These calculated values have been blurred a little, so none is exact

approximate HSE06 predicts that the 1NN complex of the Ca-on-Al substitution with the Cl-on-O substitution in corundum (Al2O3) has a binding energy for all-neutral constituents of 8.06 eV.
approximate HSE06 gives As on the Si sublattice and the Mg_Si substitutional defect side by side in α-quartz SiO2 (remark: the host may rearrange around Mg_Si(0)) a binding energy of the neutral pair of 3.38 eV.
approximate HSE06 gives Al on Ga's site next to Cl on O's site in beta-Ga2O3 (C2/m) a binding energy (attraction positive) for Al_Ga(0) + Cl_O(+1) → Al_Ga–Cl_O(+1) of -0.1 eV.
approximate HSE06 gives the C vacancy beside B on the C site in diamond an association energy for B_C(-1) + v_C(0) → B_C–v_C(-1) of 1.38 eV.
approximate HSE06 gives B occupying one Si site and the F interstitial side by side in diamond cubic Si (Fd-3m) a neutral-state association energy of 1.9 eV.
approximate HSE06 gives Sr on Hf's site next to interstitial Li in monoclinic HfO2 (P21/c) (remark: the host may rearrange around Sr_Hf–Li_i(+2); a lower state of Sr_Hf–Li_i(+2) may be missing; the host may rearrange around Sr_Hf(+2)) a binding energy when E_F lies at the host's own trapped hole's level of -0.18 eV.
approximate HSE06 gives C on the N site paired with Li substituting for Al in wurtzite AlN (P63mc) (remark: C_N–Li_Al(+5) can rearrange into a lower defect; C_N–Li_Al(+5) may not be converged; C_N–Li_Al can rearrange into a lower defect; C_N(+5) may not be converged) a binding energy with the Fermi level at the valence band's top of 5.83 eV.
approximate HSE06 predicts that Sr occupying one Zr site paired with substitutional Mg on the Zr site at nearest-neighbour distance in monoclinic ZrO2 (remark: the host may rearrange around Mg_Zr–Sr_Zr(0); the host may rearrange around Sr_Zr(0)) has a binding energy (positive if they attract) (between neutral defects) of 0.47 eV.
approximate HSE06 predicts that Ag on Cd's site next to P on Te's site in zinc-blende CdTe (F-43m) (remark: the host may rearrange around Ag_Cd–P_Te(0); the host may rearrange around P_Te(+1)) has a stabilization energy of the pair in Ag_Cd(-1) + P_Te(+1) → Ag_Cd–P_Te(0) of 0.75 eV.
approximate HSE06 gives F on O's site next to F on O's site in cubic Y2O3 (Ia-3) an energy lowering upon pairing, F_O(+1) + F_O(+1) → F_O–F_O(+2) of 0.09 eV.
approximate HSE06 gives the Li_Mg-V_Mg complex in rock-salt MgO a binding energy (positive if they attract) (Li_Mg(-1) + v_Mg(0) → Li_Mg–v_Mg(-1)) of 0.39 eV.
approximate HSE06 gives Hf substituting for Si next to Si replacing a N atom in β-Si3N4 (P63/m) (remark: some electrons of Hf_Si–Si_N(-3) may be the host's own; some electrons of Hf_Si(-2) may be the host's own) a pair binding energy for a Fermi level at the conduction band's bottom of 0.24 eV.
approximate HSE06 predicts that the O monovacancy in the first coordination shell of a single Nb atom replacing Sn in rutile SnO2 has a E_B (neutral) of -0.29 eV.
approximate HSE06 gives the Ga_Sb-Zn_Ga pair in zinc-blende GaSb (F-43m) (remark: Ga_Sb(-1) may not be converged) a pair binding energy at total charge -2 of -0.14 eV.
approximate HSE06 gives Al substituting for Ga next to substitutional N on the O sublattice in crystalline InGaZnO4, with Ga and Zn ordered in rows (remark: Al_Ga–N_O(+5) may not be converged; N_O(+5) may not be converged) an energy lowering upon pairing, Al_Ga(0) + N_O(+5) → Al_Ga–N_O(+5) of -0.28 eV.
approximate HSE06 gives Si substituting for Ga and a single Zn atom replacing Ga side by side in wurtzite GaN a complex binding energy for total charge 0 of 0.62 eV.